Surrogate-model predictions for known or invented materials.

At the ML-r2SCAN+rVV10 level, 1L WSe2 in contact with Ti2CCl2 shows a work per unit area to rigidly separate the interface of 0.29 J m-2.

At the ML-r2SCAN+rVV10 level, 1L ZrSe2 in contact with Cd(0001) shows a work per unit area to rigidly separate the interface of 0.58 J m-2.